Estimated by a model fitted to DFT

At the estimated r2SCAN+rVV10 level, an YGe3(010) (Cmcm)/CrB(010) (Cmcm) stack shows a separation work of 4.11 J/m2. At the estimated r2SCAN+rVV10 level, an Au(111) (Fm-3m)/FeSn(20-21) (P6/mmm) stack shows a separation work of 2.24 J/m2. At the estimated r2SCAN+rVV10 level, a MnIr(110) (P4/mmm)/RbNdSe2(10-14) (R-3m) stack (remark: this method failed a lab check: work of separation) shows a separation work of 1.39 J/m2. According to estimated r2SCAN+rVV10, an Ag(111) (Fm-3m)/TbHg(100) (Pm-3m) stack has a separation work of 2.28 J/m2. At the estimated r2SCAN+rVV10 level, Pnnm PtGe2(110) on I-4 Ni3P(100) shows a separation work of 2.64 J/m2. At the estimated r2SCAN+rVV10 level, Pm-3m FeRh(111) on Pm-3n Nb3Sn(111) shows a separation work of 4.32 J/m2. According to estimated r2SCAN+rVV10, a LiTl(110) (Pm-3m)/ZrCoBi(100) (F-43m) stack (remark: this method failed a lab check: work of separation) has a separation work of 1.54 J/m2. According to estimated r2SCAN+rVV10, a LiGa(111) (Fd-3m)/LaH2(111) (Fm-3m) stack has a separation work of 1 J/m2. At the estimated r2SCAN+rVV10 level, Pm-3m TmTl(110) on Im-3m W(100) shows a separation work of 3.49 J/m2. At the estimated r2SCAN+rVV10 level, a Ni2B(211) (I4/mcm)/ZrO2(001) (P4_2/nmc) stack (remark: this method failed a lab check: work of separation) shows a separation work of 1.47 J/m2. At the estimated r2SCAN+rVV10 level, Fm-3m Au(100) on R-3m AgInO2(01-12) (remark: this method failed a lab check: work of separation) shows a separation work of 1.26 J/m2. According to estimated r2SCAN+rVV10, an Al(110) (Fm-3m)/Tc(10-11) (P6_3/mmc) stack has a separation work of 4.26 J/m2. At the estimated r2SCAN+rVV10 level, a W(110) (Im-3m)/ZrSiS(001) (P4/nmm) stack shows a separation work of 2.25 J/m2. At the estimated r2SCAN+rVV10 level, a Mg(0001) (P6_3/mmc)/TaSi2(0001) (P6_422) stack shows a separation work of 2.14 J/m2. At the estimated r2SCAN+rVV10 level, an IrGe(011) (Pnma)/Rb2PtS2(001) (Immm) stack (remark: this method failed a lab check: work of separation) shows a separation work of 0.57 J/m2. According to estimated r2SCAN+rVV10, a LaZn(111) (Pm-3m)/TiTe2(0001) (P-3m1) stack has a separation work of 1.4 J/m2.